Surrogate-model predictions

{"formula": "wurtzite GaN", "sg": "P63mc", "case": "In on Ga's site next to Na on Ga's site", "xc": "surrogate HSE", "association energy for (In_Ga–Na_Ga)^-1 from In_Ga^0 + Na_Ga^-1 (positive means attraction) [eV]": 0.01}
{"formula": "bixbyite indium(III) oxide", "case": "Si_O–Na_i complex", "xc": "estimated HSE", "association energy for (Si_O–Na_i)^0 from Si_O^-1 + Na_i^+1 (positive means attraction) [eV]": 0.55}
{"formula": "4H-silicon carbide", "sg": "P63mc", "case": "Ag_Si–Sc_Si complex", "xc": "estimated HSE", "association energy for Fermi level in the middle of the gap (positive means attraction) [eV]": -0.23}
{"formula": "antiferrodistortive STO", "case": "Mg_Ti–Sc_Ti complex", "xc": "ML-HSE", "association energy for neutral defects (positive means attraction) [eV]": 0.29}
{"formula": "o-hafnia", "sg": "Pca21", "case": "B_Hf–Mn_i complex", "xc": "ML-HSE", "association energy for Fermi level at the host's own trapped hole's level (positive means attraction) [eV]": 1.85}
{"formula": "carbon (C)", "sg": "Fd-3m", "case": "S_C–Li_i complex", "xc": "surrogate HSE", "association energy for neutral defects (positive means attraction) [eV]": 2.78}
{"formula": "IGZO (InGaZnO4)", "sg": "P2/m", "case": "As_O–Fe_In complex, compositionally ordered alloy", "xc": "ML-HSE", "association energy for Fermi level at the conduction band minimum (positive means attraction) [eV]": 0.13}
{"formula": "ordered Hf0.5Zr0.5O2", "sg": "Pc", "case": "B_Zr–Ta_Hf complex, compositionally ordered alloy", "xc": "ML-predicted HSE", "association energy for neutral defects (positive means attraction) [eV]": 4.02}